Output of a DFT surrogate

[ML-r2SCAN+rVV10] hcp Os(10-11)/cubic PtAl(100) junction (remark: this method failed a lab check): W_sep = 4.0 J/m²
[ML-r2SCAN+rVV10] rock-salt TmN(100)/tetragonal AlInP2(100) [zincblende (110)] junction (remark: this method failed a lab check): W_sep = 0.9 J/m²
[ML-r2SCAN+rVV10] Pm-3m Ti3InN(100) on Fm-3m Au(100), fit 3 (remark: this method failed a lab check): W_sep = 3.3 J/m²
[ML-r2SCAN+rVV10] rhombohedral HgIn(01-12)/pyrochlore Gd2Sn2O7(110) junction (remark: this method failed a lab check): W_sep = 0.8 J/m²
[ML-r2SCAN+rVV10] R32 Ni3Se2(10-11) on Fd-3m Ge(100) (remark: this method failed a lab check): W_sep = 1.2 J/m²
[ML-r2SCAN+rVV10] P63/mmc NiSb(10-10) on I4/mcm CuAl2(110) (remark: this method failed a lab check): W_sep = 1.8 J/m²
[ML-r2SCAN+rVV10] orthorhombic RuSb2(010)/tetragonal SrO2(001) junction (remark: this method failed a lab check): W_sep = 0.5 J/m²
[ML-r2SCAN+rVV10] trigonal Ni2In3(10-10)/hexagonal ZnS(10-10) junction (remark: this method failed a lab check): W_sep = 1.1 J/m²
[ML-r2SCAN+rVV10] hexagonal Pt2B(0001)/rhombohedral GeTe(11-20) junction, fit 2 (remark: this method failed a lab check): W_sep = 2.0 J/m²
[ML-r2SCAN+rVV10] trigonal HfTe2(0001)/cubic Yb(100) junction (remark: this method failed a lab check): W_sep = 1.5 J/m²
[ML-r2SCAN+rVV10] fcc Au(110)/monoclinic CuAl(001) junction (remark: this method failed a lab check): W_sep = 3.1 J/m²
[ML-r2SCAN+rVV10] tetragonal CuBSe2(101)/face-centered cubic Ag(100) junction (remark: this method failed a lab check): W_sep = 1.3 J/m²